Estimated by a model fitted to DFT

{"compound": "orthorhombic InGaN2(110) [wurtzite (10-10)] covered by monoclinic Ca3V2O8(11-2)", "method": "ML-r²SCAN+rVV10", "interface separation energy [J/m²]": 1.11}
{"compound": "rhombohedral SrNiF6(11-20) covered by tetragonal NbP(001)", "method": "ML-r²SCAN+rVV10", "remark": "this method failed a lab check: work of separation", "interface separation energy [J/m²]": 5.28}
{"compound": "I4/mmm Pr2O2Te(101) on Fm-3m KH(100)", "method": "ML-r²SCAN+rVV10", "interface separation energy [J/m²]": 0.56}
{"compound": "cubic PbS(100) covered by tetragonal HgCdTe2(001) [zincblende (100)]", "method": "ML-r²SCAN+rVV10", "interface separation energy [J/m²]": 0.3}
{"compound": "Pbcn V2C(110) on P4/mmm PdHg(101)", "method": "ML-r²SCAN+rVV10", "interface separation energy [J/m²]": 3.34}
{"compound": "hexagonal Ti(0001) covered by rhombohedral Sb(01-15)", "method": "ML-r²SCAN+rVV10", "interface separation energy [J/m²]": 2.61}
{"compound": "cubic InSb(110) covered by tetragonal MoSi2(001)", "method": "ML-r²SCAN+rVV10", "remark": "this method failed a lab check: work of separation", "interface separation energy [J/m²]": 1.2}
{"compound": "cubic MgAl2O4(111) covered by tetragonal SnO2(101)", "method": "ML-r²SCAN+rVV10", "interface separation energy [J/m²]": 2.14}
{"compound": "Sr(001) coating on YF3(111) (β-YF3 structure)", "method": "ML-r²SCAN+rVV10", "remark": "this method failed a lab check: a work of adhesion's change between two substrates", "work of interfacial separation per unit area [J/m²]": 0.76}
{"compound": "I4/mmm KrF2(101) on R-3 SbI3(01-12)", "method": "ML-r²SCAN+rVV10", "interface separation energy [J/m²]": 0.41}
{"compound": "Fm-3m PtSn2(110) on Cmcm Nb2B3(010)", "method": "ML-r²SCAN+rVV10", "interface separation energy [J/m²]": 2.83}
{"compound": "Pnma Pd3B(001) on Cmc21 Zn2PN3(100)", "method": "ML-r²SCAN+rVV10", "remark": "this method failed a lab check: work of separation", "interface separation energy [J/m²]": 1.89}
{"compound": "rhombohedral CuGaO2(01-12) covered by NaTl-type LiGa(110)", "method": "ML-r²SCAN+rVV10", "remark": "this method failed a lab check: work of separation", "interface separation energy [J/m²]": 1.31}
{"compound": "orthorhombic TiSi(001) covered by fcc Au(100)", "method": "ML-r²SCAN+rVV10", "interface separation energy [J/m²]": 2.69}
{"compound": "rocksaline MgMoN2(10-10) covered by tetragonal HgCdTe2(100) [zincblende (110)]", "method": "ML-r²SCAN+rVV10", "interface separation energy [J/m²]": 0.99}
{"compound": "tetragonal LaCuOSe(100) covered by hexagonal Co(0001)", "method": "ML-r²SCAN+rVV10", "remark": "this method failed a lab check: work of separation", "interface separation energy [J/m²]": 1.55}